Estimated by a model fitted to DFT

* tetragonal Zr<sub>3</sub>Ge (100) with a cubic Mo<sub>3</sub>Ge (100) overlayer: ML-predicted r2SCAN+rVV10 work of separation 4.03 J/m²
* tetragonal GeO<sub>2</sub> (100) with a B1 ErAs (100) overlayer: ML-predicted r2SCAN+rVV10 (remark: this method failed a lab check: work of separation) work of separation 0.9 J/m²
* F-43m InP(110) on F-43m LiAlGe(110): ML-predicted r2SCAN+rVV10 work of separation 1.82 J/m²
* face-centered cubic Rh (110) with a rhombohedral perovskite LaCuO<sub>3</sub> (11-20) overlayer: ML-predicted r2SCAN+rVV10 work of separation 2.97 J/m²
* cubic PbSe (111) with a trigonal CaCd<sub>2</sub>As<sub>2</sub> (0001) overlayer: ML-predicted r2SCAN+rVV10 work of separation 0.63 J/m²
* rhombohedral Sb<sub>2</sub>TeSe<sub>2</sub> (0001) with a tetragonal TiSb<sub>2</sub> (112) overlayer: ML-predicted r2SCAN+rVV10 (remark: this method failed a lab check: work of separation) work of separation 0.47 J/m²
* cubic TbHg (110) with a cubic HoTl (110) overlayer: ML-predicted r2SCAN+rVV10 work of separation 2.38 J/m²
* monoclinic Pb<sub>2</sub>O<sub>3</sub> (100) with a L12 ScRh<sub>3</sub> (110) overlayer: ML-predicted r2SCAN+rVV10 (remark: this method failed a lab check: work of separation) work of separation 2.49 J/m²
* 1T-PtTe<sub>2</sub> (0001) with a tetragonal Nb<sub>3</sub>B<sub>2</sub> (111) overlayer: ML-predicted r2SCAN+rVV10 work of separation 2.14 J/m²
* P63/mmc Ti(10-10) on Pnma Sr2Si(001): ML-predicted r2SCAN+rVV10 (remark: this method failed a lab check: work of separation) work of separation 1.81 J/m²
* orthorhombic ScGe (010) with a hexagonal C (0001) overlayer: ML-predicted r2SCAN+rVV10 work of separation 0.53 J/m²
* Pm-3m ZrRu(110) on P-62m TaN(10-10): ML-predicted r2SCAN+rVV10 work of separation 4.12 J/m²
* pyroxene-type BiGaO<sub>3</sub> (100) with a face-centered cubic Pt (111) overlayer: ML-predicted r2SCAN+rVV10 (remark: this method failed a lab check: work of separation) work of separation 1.49 J/m²
* body-centered cubic Ta (110) with a cubic PdCu<sub>3</sub> (110) overlayer: ML-predicted r2SCAN+rVV10 work of separation 4.47 J/m²
* cubic NaBr (110) with a tetragonal Ta<sub>4</sub>N<sub>5</sub> (100) overlayer: ML-predicted r2SCAN+rVV10 (remark: this method failed a lab check: work of separation) work of separation 0.69 J/m²
* I4/mmm MoSi2(101) on Pm-3m TiRe(110): ML-predicted r2SCAN+rVV10 work of separation 5.02 J/m²